AgSbO3/CaTiO3, pseudomorphic on SrTiO3(001) | an ML model of a dielectric-dependent hybrid + spin-orbit coupling (remark: this method failed a lab check) | electron barrier from the first layer into the second 2.35 eV
LaInO3/BaTiO3, pseudomorphic on PbHfO3(001) | an ML model of a dielectric-dependent hybrid + spin-orbit coupling (remark: this method failed a lab check) | electron barrier from the first layer into the second -1.58 eV
YScO3/PbSnxTi1−xO3 (x = 0.25), pseudomorphic on SrTiO3(001) | an ML model of a dielectric-dependent hybrid + spin-orbit coupling (remark: this method failed a lab check) | electron barrier from the first layer into the second -3.28 eV
KSbO3/AgNbO3, pseudomorphic on NdInO3(001) | an ML model of a dielectric-dependent hybrid + spin-orbit coupling (remark: this method failed a lab check) | electron barrier from the first layer into the second 1.79 eV
β-Al0.75In0.5Ga0.75O3/β-(AlxGa1−x)2O3 (x = 0.375), pseudomorphic on β-Al0.75Ga1.25O3(−201) | an ML model of a dielectric-dependent hybrid + spin-orbit coupling (remark: this method failed a lab check) | electron barrier from the first layer into the second 0.50 eV
β-(InxGa1−x)2O3 (x = 0.125)/β-Al1.25In0.5Ga0.25O3, pseudomorphic on β-Ga2O3(001) | an ML model of a dielectric-dependent hybrid + spin-orbit coupling (remark: this method failed a lab check) | electron barrier from the first layer into the second 0.59 eV
β-AlGaO3/β-(AlxIn1−x)2O3 (x = 0.75), pseudomorphic on β-Al1.25In0.25Ga0.5O3(001) | an ML model of a dielectric-dependent hybrid + spin-orbit coupling (remark: this method failed a lab check) | electron barrier from the first layer into the second -0.15 eV
β-(InxGa1−x)2O3 (x = 0.125)/β-(AlxGa1−x)2O3 (x = 0.375), pseudomorphic on β-Al1.5In0.5O3(001) | an ML model of a dielectric-dependent hybrid + spin-orbit coupling (remark: this method failed a lab check) | electron barrier from the first layer into the second 0.80 eV
KNbO3/Ba0.5Pb0.5Zr0.5Ge0.5O3 on SrTiO3(001) | an ML model of a dielectric-dependent hybrid + spin-orbit coupling (remark: this method failed a lab check) | electron barrier from the first layer into the second 2.02 eV
KxAg1−xNbO3 (x = 0.5)/Ca0.5Pb0.5Sn0.5Ti0.5O3, pseudomorphic on BaSnO3(001) | an ML model of a dielectric-dependent hybrid + spin-orbit coupling (remark: this method failed a lab check) | electron barrier from the first layer into the second 1.18 eV
BaxCa1−xHfO3 (x = 0.5)/KNbO3, pseudomorphic on SrTiO3(001) | an ML model of a dielectric-dependent hybrid + spin-orbit coupling (remark: this method failed a lab check) | electron barrier from the first layer into the second -2.79 eV
LaScO3/BaSnO3, pseudomorphic on Ba0.5Pb0.5HfO3(001) | an ML model of a dielectric-dependent hybrid + spin-orbit coupling (remark: this method failed a lab check) | electron barrier from the first layer into the second -3.54 eV
BaTiO3/LaScxY1−xO3 (x = 0.25), pseudomorphic on PbHf0.25Ti0.75O3(001) | an ML model of a dielectric-dependent hybrid + spin-orbit coupling (remark: this method failed a lab check) | electron barrier from the first layer into the second 3.31 eV
Y0.5Bi0.5ScO3/Ba0.5Pb0.5ZrO3 on La0.5Y0.5ScO3(001) | an ML model of a dielectric-dependent hybrid + spin-orbit coupling (remark: this method failed a lab check) | electron barrier from the first layer into the second -0.45 eV
PbTiO3/AgNbO3 on SrTiO3(001) | an ML model of a dielectric-dependent hybrid + spin-orbit coupling (remark: this method failed a lab check) | electron barrier from the first layer into the second -0.50 eV
KxNa1−xTaO3 (x = 0.5)/Sr0.5Pb0.5Hf0.5Ti0.5O3, pseudomorphic on SrTiO3(001) | an ML model of a dielectric-dependent hybrid + spin-orbit coupling (remark: this method failed a lab check) | electron barrier from the first layer into the second 0.58 eV